Machine-learning estimates, not calculations

Compound & Method & Work of separation [J/m²] \\
\hline
BaB$_{2}$Se$_{6}$(001)/Sr$_{3}$V$_{2}$O$_{8}$(01$\bar{1}$2) & ML-r2SCAN+rVV10 & 0.41 \\